Estimates for ideal, clean interfaces

crystal, theory, remark, work of separation [J/m²]
barium tungstate (101)/GST(0001), ML-predicted r2SCAN+rVV10, -, 0.3
carbon(0001) (graphite type)/barium(110) interface, ML-predicted r2SCAN+rVV10, this method failed its lab check, 0.7
InGaN₂(100) [wurtzite (11-20)]/zinc germanium phosphide (101), ML-predicted r2SCAN+rVV10, -, 1.6
tantalum dioxide (110)/IrGe(011), ML-predicted r2SCAN+rVV10, -, 1.4
Ir₃Si₄(100)/SrSn(001), ML-predicted r2SCAN+rVV10, -, 1.8
zirconium dodecaboride (100)/copper(110), ML-predicted r2SCAN+rVV10, -, 3.3
zinc(0001)/AuSn(0001), ML-predicted r2SCAN+rVV10, -, 1.9
rock salt-structured sodium fluoride (110)/copper(111) interface, ML-predicted r2SCAN+rVV10, this method failed a lab check: a work of adhesion's change between two substrates, 0.5
tin(110)/HoTl(100), ML-predicted r2SCAN+rVV10, -, 2.4
Cmcm Nb2B3(010) on Pnma Sr3SiO(010), ML-predicted r2SCAN+rVV10, this method failed a lab check: work of separation, 1.3
Pnma Ni2Si(101) on I4/mcm TlInTe2(110), ML-predicted r2SCAN+rVV10, this method failed a lab check: work of separation, 1.5
germanium(100)/KLaTe₂(011̄2), ML-predicted r2SCAN+rVV10, -, 0.9
protactinium(110)/tungsten disulfide (0001), ML-predicted r2SCAN+rVV10, this method failed a lab check: work of separation, 1.9
Fd-3m Ge(110) on Pm-3m BaSnO3(110), ML-predicted r2SCAN+rVV10, -, 1.6
ferroelectric orthorhombic hafnium oxide (110)/Sr₄P₂O(001), ML-predicted r2SCAN+rVV10, -, 2
Pm-3m VTc(100) on Fm-3m PtIn2(111), ML-predicted r2SCAN+rVV10, -, 2.8
YPt₂(100)/titanium monoselenide (101̄0), ML-predicted r2SCAN+rVV10, -, 1.9
tungsten disilicide (001)/yttrium phosphide (100), ML-predicted r2SCAN+rVV10, -, 1.6
yttrium hexaboride (111)/La₄Ti₃O₁₂(0001), ML-predicted r2SCAN+rVV10, this method failed a lab check: work of separation, 1.4
Ti₂GaC(0001)/HoHg(111), ML-predicted r2SCAN+rVV10, -, 3.1
Fm-3m Ar(111) on P63mc InN(11-20), ML-predicted r2SCAN+rVV10, -, 0.2
R-3m NaRhO2(10-14) on R-3m CuRhO2(01-12), ML-predicted r2SCAN+rVV10, -, 2.5
Fm-3m NbC(100) on Fm-3m RbCl(110), ML-predicted r2SCAN+rVV10, this method failed a lab check: work of separation, 0.4
NaHoS₂(101̄4)/strontium bismuth tantalate (100), ML-predicted r2SCAN+rVV10, -, 1.1
Cmcm Ta3N5(110) on P2/c GdTaO4(001), ML-predicted r2SCAN+rVV10, -, 1.4
dysprosium dihydride (110)/molybdenum mononitride (112̄0), ML-predicted r2SCAN+rVV10, -, 2.9
Pm-3n V3Ge(100) on Ia-3 AgSbF6(100), ML-predicted r2SCAN+rVV10, this method failed a lab check: work of separation, 2
Nb₃S₄(101̄0)/δ-NbN(100), ML-predicted r2SCAN+rVV10, -, 1.8
MgB-terminated aluminium diboride-structured magnesium diboride (101̄4)/strontium(001) interface, ML-predicted r2SCAN+rVV10, "this method has passed no lab check, and failed one on pairs that react", 1.6
strontium carbonate (101)/rubidium iodide (100), ML-predicted r2SCAN+rVV10, -, 0.5
Pm-3n V3Si(111) on Fm-3m CaF2(111), ML-predicted r2SCAN+rVV10, this method failed a lab check: work of separation, 1.5
sodium bismuthate (0001)/potassium hexafluorosilicate (111), ML-predicted r2SCAN+rVV10, -, 0.6